The following values are all machine-learning estimates of the named functional's results, rather than calculations or measurements. Some random noise has been added.

For reference, the ML-predicted HSE06 defect-pair binding energy (all species neutral, positive for attraction) for wurtzite AlN with an interstitial Sc atom sitting right next to the Cr_Al substitutional defect is about 1.92 eV.
If you need the binding energy (separated minus paired, all defects neutral) for the nearest-neighbour pair of one Cu atom in an interstitial position and O on the As sublattice in AlAs, ML-predicted HSE06 gives about 0.46 eV.
The short answer is that the ML-predicted r2SCAN+rVV10 work of separation after relaxation for MnP-type PtSi(111) coated with Mo(110), with an amount of S equivalent to 0.67 ML at the boundary (remark: this method has passed no lab check, and failed one on pairs that react) is about 0.99 J/m².
For an extra S atom between lattice sites at the interface between Cd (hcp) and Si(110) (remark: an idealized interface), the ML-predicted r2SCAN interface segregation energy (lowest-energy interface site minus semiconductor bulk site) is -3.2 eV.
The predicted work of adhesion (energy per area to part the interface into relaxed surfaces, leaving the impurity where the energy is lower) for an overlayer of Fe(110) on BaO-ended BaTiO3(001) (cubic perovskite structure) with an amount of Cl equivalent to 1/3 ML at the buried interface (remark: this method failed a lab check: a work of adhesion's change between two substrates), using ML-predicted r2SCAN+rVV10, is 0.5 J/m².
In this work, the relaxed work of separation (cost per unit area of detaching the film, with the impurity on the more favourable face) for the Li(110)/TaN-ended ε-Fe2N-type Ta2N(-12-11) interface with an amount of Cl equivalent to 0.33 ML (remark: not checked against measurements) at the ML-predicted r2SCAN level is 2.0 J/m2.
Question: For the S interstitial trapped by a vacancy with four Se on neighbouring lattice sites in Ge (Fd-3m), what is the trap binding energy (last interstitial only, all species neutral, positive if trapped) in ML-predicted HSE06? Answer: 1.3 eV.
Question: For Rh(111)/Pt-ended delafossite-type PtCoO2(0001) with C at a dose of 6.3e14 cm^-2 between film and substrate (remark: this method has passed no lab check, and failed one on pairs that react), what is the relaxed adhesion energy (work per area to split the interface, minimized over which surface keeps the impurity) in ML-predicted r2SCAN+rVV10? Answer: about 5.01 J/m².
The ML-predicted r2SCAN value of the segregation energy (energy change on moving the dopant from inside the semiconductor to its most stable interface site) for As occupying one Ge site at the interface between Pt2Ga3 (relaxed from COD 7221119) and Ge(001) (remark: an idealized interface) is about -0.98 eV.
For the 1NN complex of an interstitial N atom with In substituting for Y in Y2O3, ML-predicted HSE06 gives the pair binding strength (energy by which the neutral pair lies below its separate neutral constituents) as 0.88 eV.
The ML-predicted r2SCAN value of the work of separation for the NiAl(110)/Si-ended CoSi(111) (FeSi structure) stack with 5.3 atoms/nm² of N between the layers (remark: not checked against measurements) is about 2.39 J/m².
The predicted bulk-to-interface segregation energy for a single Ga atom replacing Si where Er meets Si(111) (remark: an idealized interface), using ML-predicted r2SCAN, is -0.8 eV.
